# Properties predicted by machine learning for known or invented materials (not simulated directly)

ordered Cs0.5Na0.5VCl4 (R-3, no. 148); ML-r²SCAN+U+rVV10; effective mass (holes) 15.4 m_0
AlCrV2O8 (C2, no. 5); ML-r²SCAN+U; effective mass (holes) 9.3 m_0
LuZn2AuTe4 (R3m); ML-r²SCAN+rVV10; effective mass (holes) 0.40 m_0
Sc3BiO7 (P1); ML-DFT (r2SCAN); effective mass (holes) 4.0 m_0
NaSi2Ag3O6 (Pnma, no. 62); ML-DFT (r2SCAN); effective mass (holes) 3.3 m_0
Cs2LiGaBi2 (Ibam, no. 72); ML-r²SCAN+rVV10; effective mass (holes) 0.57 m_0
K2MoSe4 (Pnma); ML-r²SCAN+rVV10; effective mass (holes) 1.07 m_0
Ce3O4Br (Cmcm, no. 63); ML-r²SCAN+U; effective mass (holes) 28.3 m_0
Ca3P2 (Ia-3, no. 206); ML-DFT (r2SCAN); effective mass (holes) 5.7 m_0
TlBSe3 (Cc, no. 9); ML-HSE06 with spin-orbit coupling where it matters, averaged at 300 K, over all directions; average hole effective mass (HSE06) 0.94 m_0
CaMnSiS4 (P21, no. 4), carriers: both; ML-HSE06 with spin-orbit coupling where it matters, averaged at 300 K; average hole effective mass (HSE06) 3.5 m_0
FrNiI3 (P63/mmc); ML-r²SCAN+U+rVV10; effective mass (holes) 1.28 m_0